Yes — the room-temperature ML-estimated elastic constant C11 of F3TlZn is 156 GPa.
Re: ML-estimated formation energy of CoIr2
It's 0.02 eV/atom.
props['SrSb2Se4']['ML-estimated atomic volume'] = '28.3 Å³/atom'
At 300 K, AgBiK2S6 has an ML-estimated E_g of 1.70 eV.